Pm-3m MgPd(111) on Pmn21 Cu2MgSiSe4(110) / ML-r2SCAN+rVV10 (remark: this method failed a lab check) / ideal work of separation (W_sep): 1.18 J/m^2
rhombohedral gallium oxide (0001) on top of monoclinic lanthanum tantalate (100) / ML-r2SCAN+rVV10 (remark: this method failed a lab check) / ideal work of separation (W_sep): 1.74 J/m^2
orthorhombic Sr3GeO(100) on top of monoclinic tantalum diantimonide (20-1) / ML-r2SCAN+rVV10 (remark: this method failed a lab check) / ideal work of separation (W_sep): 1.24 J/m^2
I4/mmm MoSi2(110) on P3m1 CuScS2(11-20) / ML-r2SCAN+rVV10 (remark: this method failed a lab check) / ideal work of separation (W_sep): 1.38 J/m^2
bcc niobium(110) on top of cubic rubidium sulfide (110) / ML-r2SCAN+rVV10 (remark: this method failed a lab check) / ideal work of separation (W_sep): 1.03 J/m^2
fcc copper(111) on top of trigonal silica(10-10) / ML-r2SCAN+rVV10 (remark: this method failed a lab check) / ideal work of separation (W_sep): 2.05 J/m^2
P63/mmc Zr(0001) on Cmcm NbB(001) / ML-r2SCAN+rVV10 (remark: this method failed a lab check) / ideal work of separation (W_sep): 4.30 J/m^2
rhombohedral NaScO2(10-14) on top of tetragonal germanium dioxide (100), fit 2 / ML-r2SCAN+rVV10 (remark: this method failed a lab check) / ideal work of separation (W_sep): 0.71 J/m^2
monoclinic vanadium pentoxide (001) on top of rhombohedral nickel subsulfide (21-31) / ML-r2SCAN+rVV10 (remark: this method failed a lab check) / ideal work of separation (W_sep): 0.72 J/m^2
R-3m Bi4Se3(0001) on P-4m2 Ga2AsP(100) [zincblende (110)] / ML-r2SCAN+rVV10 (remark: this method failed a lab check) / ideal work of separation (W_sep): 0.37 J/m^2
orthorhombic FeAl3Si2(001) on top of cubic SiGe(110) / ML-r2SCAN+rVV10 (remark: this method failed a lab check) / ideal work of separation (W_sep): 2.36 J/m^2
P-3m1 Ni2In3(0001) on Pnma LaYO3(001) / ML-r2SCAN+rVV10 (remark: this method failed a lab check) / ideal work of separation (W_sep): 1.20 J/m^2
rhombohedral PdCoO2(0001) on top of orthorhombic barium titanate (010) / ML-r2SCAN+rVV10 (remark: this method failed a lab check) / ideal work of separation (W_sep): 1.98 J/m^2
P-43m Cu3TaSe4(100) on Pnma SrTa2O6(100) / ML-r2SCAN+rVV10 (remark: this method failed a lab check) / ideal work of separation (W_sep): 0.74 J/m^2
bcc sodium(100) on top of tetragonal BaAu2O4(110) / ML-r2SCAN+rVV10 (remark: this method failed a lab check) / ideal work of separation (W_sep): 2.59 J/m^2
cubic titanium nitride (100) on top of cubic iron monosilicide (110) / ML-r2SCAN+rVV10 (remark: this method failed a lab check) / ideal work of separation (W_sep): 1.97 J/m^2